A machine-learned model estimated all of the following values to approximate the stated functional; they are not calculations or measurements. Some random noise has been added.

For reference, the surrogate HSE06 binding energy (neutral pair relative to its separate neutral parts, positive if bound) for As substituting for S as a nearest neighbour of the Ru_i defect in zinc-blende ZnS is 3.83 eV.
Density functional theory with surrogate r2SCAN puts the segregation energy (minimum dopant energy over interface sites minus its energy within the semiconductor) for one Li atom in an interstitial position at the interface of BaGe on Si(111) (remark: an idealized interface) at about 0.2 eV.
At the surrogate HSE06 level, the binding energy (drop in energy from two distant neutral defects to one neutral pair) for a defect pair in SiGe, ordered as zinc blende (the real alloy is random) with substitutional Fe on the Si site next to Pd on the Si sublattice is about 0.47 eV.
As for Ir(111)/Na2O(111) (antifluorite structure) with F at a coverage of 0.44 ML between film and substrate (remark: not checked against measurements), the work of separation with surrogate r2SCAN comes out at 1.1 J/m².
At the surrogate HSE06 level, the defect-defect binding energy for a defect pair in SiGe, ordered as zinc blende (the real alloy is random) with Ag at a site normally held by Ge next to substitutional C on the Ge site (remark: all defects neutral) is -0.07 eV.
The predicted interstitial trapping energy for a vacancy whose nearest neighbours include two Be in Ge (Fd-3m) with an interstitial C atom attached (remark: all defects neutral), using surrogate HSE06, is 4.44 eV.
Entry for a film of Sb(0001) on monazite-type LaPO4(010) with H impurities at 5.4e14 cm⁻² at the interface (remark: this method failed a lab check: a work of adhesion's change between two substrates): surrogate r2SCAN+rVV10 relaxed separation work = 0.3 J/m².
For the Zn_i defect at the interface of amorphous HfSiO4 on Si(001) (remark: an idealized interface; a learned potential made the glass), the surrogate r2SCAN segregation energy (best interface site versus semiconductor bulk, negative values favour pile-up) is about -0.84 eV.
Note that the surrogate r2SCAN+rVV10 impurity-modified work of separation for a layer of W(110) on a substrate of B-ended CuAl2-type Mo2B(001) with an amount of S equivalent to 1/4 ML sandwiched between them (remark: this method has passed no lab check, and failed one on pairs that react) is about 2.5 J/m².
The surrogate r2SCAN data give the bulk-to-interface segregation energy for Se substituting for Ge located at the Ge(111)/Pt2Ge boundary (remark: an idealized interface) as -1.41 eV.
This section concerns one Al atom in place of a host Si atom at the interface of Si(001) with an overlayer of NbIr (relaxed from COD 2310164) (remark: an idealized interface), whose interfacial segregation energy in surrogate r2SCAN is -2.0 eV.
For VB(101) (CrB structure) coated with Sc(0001), with 4.4 atoms/nm² of Mn at the boundary (remark: not checked against measurements), we find the surrogate r2SCAN relaxed adhesion energy (work per area to split the interface, minimized over which surface keeps the impurity) to be about 3.97 J/m2.
For interstitial Co at the buried interface of CrGe-covered Si(111) (remark: an idealized interface), surrogate r2SCAN gives the segregation energy (best interface site versus semiconductor bulk, negative values favour pile-up) as about -2.0 eV.
What does surrogate HSE06 give for the association energy (energy released on pairing, with all species neutral) of SiGe, ordered as zinc blende (the real alloy is random) with interstitial Hf sitting right next to substitutional Ga on the Ge site? 1.8 eV.
